Machine-learning estimates, not calculations

ML-predicted r2SCAN+rVV10 run on cubic Pt(100) on trigonal V6C5(0001) finished: ideal work of separation = 5.19 J m⁻²
ML-predicted r2SCAN+rVV10 run on Fm-3m Pd(111) on Pnma YCuS2(100) (remark: this method failed a lab check: work of separation) finished: ideal work of separation = 1.9 J m⁻²
ML-predicted r2SCAN+rVV10 run on cubic TiN(100) on hexagonal InGaO3(10-12) (remark: this method failed a lab check: work of separation) finished: ideal work of separation = 2.14 J m⁻²
ML-predicted r2SCAN+rVV10 run on hexagonal ThIr5(0001) on tetragonal Ta3B2(111) finished: ideal work of separation = 6 J m⁻²
ML-predicted r2SCAN+rVV10 run on cubic Nb(110) on orthorhombic Hf3AlN(010) finished: ideal work of separation = 3.99 J m⁻²
ML-predicted r2SCAN+rVV10 run on tetragonal Mo2N(001) on rhombohedral Ba3Nb2O8(0001) (remark: this method failed a lab check: work of separation) finished: ideal work of separation = 0.65 J m⁻²
ML-predicted r2SCAN+rVV10 run on orthorhombic ZrPtGe(001) on orthorhombic Pt2Ge3(001) finished: ideal work of separation = 2.48 J m⁻²
ML-predicted r2SCAN+rVV10 run on orthorhombic IrGe(011) on cubic Cu3Au(100) finished: ideal work of separation = 3.01 J m⁻²
ML-predicted r2SCAN+rVV10 run on Pbcn W2C(010) on P212121 Ag2SiO3(010) (remark: this method failed a lab check: work of separation) finished: ideal work of separation = 3.35 J m⁻²
ML-predicted r2SCAN+rVV10 run on cubic LaCd(111) on trigonal PtSe2(0001) finished: ideal work of separation = 2.34 J m⁻²
ML-predicted r2SCAN+rVV10 run on cubic Na(100) on hexagonal Dy(10-10) finished: ideal work of separation = 0.84 J m⁻²
ML-predicted r2SCAN+rVV10 run on tetragonal CuAu(001) on monoclinic Al2O3(100) (remark: this method failed a lab check: work of separation) finished: ideal work of separation = 1.11 J m⁻²
ML-predicted r2SCAN+rVV10 run on cubic Ag2MoO4(110) on orthorhombic Ca3SiO(100) finished: ideal work of separation = 2.25 J m⁻²
ML-predicted r2SCAN+rVV10 run on P42/nmc HfO2(001) on Fm-3m Cs2SnCl6(110) finished: ideal work of separation = 0.43 J m⁻²
ML-predicted r2SCAN+rVV10 run on Tl(0001)/WSi-ended W5Si3-type W5Si3(110) interface (remark: this method has passed no lab check, and failed one on pairs that react) finished: ideal work of separation = 1.93 J m⁻²
ML-predicted r2SCAN+rVV10 run on cubic LuIr2(110) on tetragonal Nb5Te4(100) finished: ideal work of separation = 1.65 J m⁻²